These calculated values have been blurred a little, so none is exact

We ran approximate HSE06 on the Va_Ga–Si_Ga pair in CuAu-type In₀.₅Ga₀.₅As (ordered alloy) (remark: Si_Ga–v_Ga(-2) can rearrange into a lower defect; Si_Ga–v_Ga can rearrange into a lower defect) and found that its (-/2-) CTL below the CBM is 0.96 eV.
When the Fᵢ–Y_Hf pair in monoclinic hafnium oxide (P2₁/c, #14) is calculated with approximate HSE06 (remark: Y_Hf–F_i(0) can rearrange into a lower defect; the host may rearrange around Y_Hf–F_i(0); Y_Hf–F_i can rearrange into a lower defect; F_i(+1) can rearrange into a lower defect; F_i can rearrange into a lower defect), the binding energy of the complex (isolated defects minus complex) for Y_Hf⁻ + Fᵢ⁺ → (Y_Hf-Fᵢ)⁰ is 0.74 eV.
We ran approximate HSE06 on the Si_Hf–B_Si pair in hafnon (hafnium silicate) and found that its (2-/3-) CTL above the VBM is 6.39 eV.
When Sb on Si's site next to interstitial Si in diamond cubic Si (Fd-3m) is calculated with approximate HSE06, the (3+/2+) CTL above the VBM is 0.14 eV.
We ran approximate HSE06 on the Zn_Ga–W_In pair in IGZO (P2/m, #10) (ordered alloy) and found that its (2+/+) CTL above the VBM is 2.14 eV.
We ran approximate HSE06 on Be on Si's site next to Ga on Si's site in 4H-SiC (P63mc) and found that its binding energy of the complex (isolated defects minus complex) for Be_Si⁻ + Ga_Si⁻ → (Be_Si-Ga_Si)²⁻ is -0.29 eV.
We ran approximate HSE06 on Si on Al's site next to Sr on La's site in rhombohedral LaAlO3 (R-3c) and found that its binding energy of the complex (isolated defects minus complex) for Si_Al⁺ + Sr_La⁰ → (Si_Al-Sr_La)⁺ is 0.11 eV.
We ran approximate r²SCAN on C interstitial migration in corundum alumina (q = -2) and found that its three-dimensional migration energy is 2.4 eV.
We ran approximate HSE06 on Hf interstitial migration in ordered zinc-blende Si₀.₅Ge₀.₅ (q = +1, unpaired electrons: 3) (remark: If the spin changes on the way, to 1 unpaired electrons, the barrier in r2SCAN could be as low as 1.88 eV; If the spin changes on the way, to 1 unpaired electrons, the barrier in HSE06 could be as low as 1.95 eV) and found that its three-dimensional migration energy is 1.88 eV.
When the Va_O–Li_Mg pair in rock-salt magnesium oxide is calculated with approximate HSE06, the (+/0) CTL above the VBM is 2.96 eV.
We ran approximate HSE06 on the Mg_Zr–Al_Zr pair in m-zirconia (remark: the host may rearrange around Al_Zr–Mg_Zr(+1); the host may rearrange around Al_Zr–Mg_Zr(0)) and found that its (+/0) CTL above the VBM is 0.73 eV.
We ran approximate r²SCAN on W interstitial migration in garnet YAG (q = +2, unpaired electrons: 2) and found that its three-dimensional migration energy is 0.98 eV.
When the Hᵢ–Hᵢ pair in anatase titanium dioxide (I4₁/amd, #141) is calculated with approximate HSE06, the binding energy of the complex (isolated defects minus complex) for neutral defects is 0.23 eV.
When C on N's site next to O on N's site in Si2N2O (Cmc21) is calculated with approximate HSE06 (remark: C_N–O_N(0) has rearranged away from the named sites), the (+/0) CTL above the VBM is 1.35 eV.
We ran approximate HSE06 on the F_O–Al_Ti pair in tetragonal strontium titanate (I4/mcm, #140) (remark: sensitive to the host's soft mode; the perfect host can distort, which the reference lacks) and found that its binding energy of the complex (isolated defects minus complex) for n-type limit, E_F = E_c is 0.27 eV.
When P on In's site next to S on P's site in zinc-blende InP (F-43m) is calculated with approximate HSE06, the binding energy of the complex (isolated defects minus complex) for E_F = E_v + E_g/2 is 0.01 eV.
When the Va_O–Va_Hf pair in ordered Hf₀.₅Zr₀.₅O₂ (Pc, #7) (ordered alloy) is calculated with approximate HSE06 (remark: the host may rearrange around v_Hf–v_O(0)), the (0/2-) CTL below the CBM is 3.99 eV.
When Ti on Al's site next to interstitial H in wurtzite AlN (P63mc) is calculated with approximate HSE06, the (-/2-) CTL above the VBM is 5.61 eV.
We ran approximate HSE06 on the Be_In defect in bixbyite indium oxide and found that its (0/-) CTL above the VBM is 1.23 eV.
We ran approximate HSE06 on Si on Ge's site next to interstitial O in diamond-cubic Ge (Fd-3m) and found that its binding energy of the complex (isolated defects minus complex) for p-type limit, E_F = E_v is 0.84 eV.
When Mn on Ga's site next to a vacancy of Ga in wurtzite GaN (P63mc) is calculated with approximate HSE06, the binding energy of the complex (isolated defects minus complex) for Mn_Ga⁻ + Va_Ga²⁻ → (Mn_Ga-Va_Ga)³⁻ is 0.06 eV.
When Ru interstitial migration in α-quartz germanium dioxide (q = +1, unpaired electrons: 3) is calculated with approximate r²SCAN, the energy barrier for migration along [0 0 1] is 0.66 eV.
We ran approximate HSE06 on the Zr_Y–Ca_Y pair in bixbyite yttrium oxide and found that its binding energy of the complex (isolated defects minus complex) for neutral defects is 4.98 eV.
When diffusion of Y-site Sc via Y vacancies in rhombohedral yttrium oxyfluoride (q = -3) is calculated with approximate r²SCAN, the migration barrier within the (0 0 1) plane is 3.31 eV.
When diffusion of Ga-site Mg via Ga vacancies in zinc-blende gallium arsenide (q = -4) is calculated with approximate r²SCAN (remark: The guest and the vacancy have formal charges of one sign, so they may repel, and be kept together only by the definition; In r2SCAN a form with the empty site further from the guest, or the host further rearranged, lies up to 0.2 eV below the lowest compact form; The r2SCAN search in 216 sites also met a path whose top is at only about 1.8 eV), the three-dimensional migration energy is 2.41 eV.
We ran approximate HSE06 on Ti interstitial migration in wurtzite zinc oxide (q = +4) (remark: In r2SCAN a form with the displaced host atom further from the guest, or the host further rearranged, lies up to 0.5 eV below the lowest compact form) and found that its migration barrier within the (0 0 1) plane is 1.71 eV.
We ran approximate HSE06 on the F_S–F_S pair in 2H-molybdenum disulfide and found that its binding energy of the complex (isolated defects minus complex) for E_F = E_v + E_g/2 is 0.15 eV.
When the Oᵢ–Si_La pair in hexagonal lanthanum oxide is calculated with approximate HSE06 (remark: the host may rearrange around Si_La–O_i(-3)), the binding energy of the complex (isolated defects minus complex) for n-type limit, E_F = E_c is 0.4 eV.
When the Va_N–C_B pair in hexagonal boron nitride is calculated with approximate HSE06 (remark: C_B–v_N can rearrange into a lower defect), the (+/0) CTL below the CBM is 3.12 eV.
We ran approximate HSE06 on the Hᵢ–Va_Si pair in beta-silicon nitride (remark: the host may rearrange around v_Si–H_i(0); the host may rearrange around v_Si–H_i(-1)) and found that its (0/-) CTL above the VBM is 0.51 eV.
When the Hᵢ–Sb_Sn pair in cassiterite (tin dioxide) is calculated with approximate HSE06, the binding energy of the complex (isolated defects minus complex) for neutral defects is -0.26 eV.
When H migration by the interstitial mechanism in ZnSe (F-43m) (zinc-blende, charge -1) is calculated with approximate r²SCAN, the three-dimensional migration energy is 1.71 eV.